Estimates, from a fitted model

Properties of CsLi0.8W1.2O6
ML-estimated compression modulus: 32.2 GPa
The ML-estimated bulk modulus K exhibited by Cd2O (Pn-3m) is 72 GPa.
Meanwhile, the ML-estimated bulk modulus of P41212 CdSb2 is 41.9 gigapascals.
Chapter 3 focuses on Sr2La2O7, with an ML-estimated bulk modulus K of 105 GPa.
Using YRh3Ge? Its ML-estimated incompressibility is 170 GPa.
ML-estimated polycrystalline bulk modulus (Dy3B3SiO11): 198 GPa
Bear in mind that CsLuO2 [R-3m] has an ML-estimated bulk modulus K of 87 GPa.
Here, TaZnBrO3 has an ML-estimated modulus of compression of 63 GPa.
The ML-estimated bulk modulus B of CeFe3B takes the value 122 gigapascals.
Working with K2Cd(CO3)2? Remember its ML-estimated bulk modulus is 52 GPa.
The ML-estimated bulk modulus of Y2Pb is 52 GPa.
Worth remembering: HfNb3B (P4mm) has an ML-estimated incompressibility of 160 gigapascals.
As2Ca3TeO9 is known to have a room-temperature ML-estimated incompressibility of 85 GPa.
The room-temperature ML-estimated polycrystalline bulk modulus in Ir4Co is 240 GPa.